Estimates for ideal, clean interfaces

R-3m Bi2Te3(0001)/P21/c BaO2H2(001) interface
functional: ML-estimated r2SCAN+rVV10
work of separation: 0.28 J/m^2

I41/amd TaBO4(110)/P63mc PbI2(0001) [4H polytype] interface
functional: ML-estimated r2SCAN+rVV10
work of separation: 0.23 J/m^2

Pm-3m HfIr3(100)/R-3m YOF(0001) interface
functional: ML-estimated r2SCAN+rVV10
remark: this method failed a lab check: work of separation
work of separation: 0.81 J/m^2

I-42d AgGaSe2(110)/I-42d CuInS2(101) interface
functional: ML-estimated r2SCAN+rVV10
work of separation: 0.44 J/m^2

P63/mmc MoS2(0001) on R-3 ZnPtF6(01-12)
functional: ML-estimated r2SCAN+rVV10
work of separation: 0.22 J/m^2

I4/mcm Nb5Ge3(110) on Pm-3m Sr3BiN(110)
functional: ML-estimated r2SCAN+rVV10
remark: this method failed a lab check: work of separation
work of separation: 1.71 J/m^2

Pm-3m Sr3SnO(100) on Fm-3m DyH2(111)
functional: ML-estimated r2SCAN+rVV10
work of separation: 0.95 J/m^2

P6/mmm TaB2(0001)/P63/mcm Hf5Ge3(10-10) interface
functional: ML-estimated r2SCAN+rVV10
work of separation: 4.7 J/m^2

P63/mmc AuSn(10-10)/R-3 Mo3Te4(01-12) interface
functional: ML-estimated r2SCAN+rVV10
work of separation: 0.77 J/m^2

I4/mmm In(101)/P4mm BaTiO3(100) interface
functional: ML-estimated r2SCAN+rVV10
remark: this method failed a lab check: work of separation
work of separation: 0.73 J/m^2

Pm-3m TmIn3(110)/Pnnm CuSe2(101) interface
functional: ML-estimated r2SCAN+rVV10
work of separation: 1.77 J/m^2

Fm-3m VN(100)/P63/mmc InSe(0001) interface
functional: ML-estimated r2SCAN+rVV10
remark: this method failed a lab check: work of separation
work of separation: 0.45 J/m^2

Fm-3m Ag(111)/Pnma Ca2Sn(001) interface
functional: ML-estimated r2SCAN+rVV10
remark: this method failed a lab check: work of separation
work of separation: 1.42 J/m^2

P-3m1 Ta2C(01-11)/I4/mcm TiSb2(112) interface
functional: ML-estimated r2SCAN+rVV10
work of separation: 2.8 J/m^2

Im-3m W(100) on Pca21 ZrO2(100)
functional: ML-estimated r2SCAN+rVV10
remark: this method failed a lab check: work of separation
work of separation: 2.7 J/m^2

Im-3m Li(111) on P63/mcm Y5Ge3(0001)
functional: ML-estimated r2SCAN+rVV10
work of separation: 1.52 J/m^2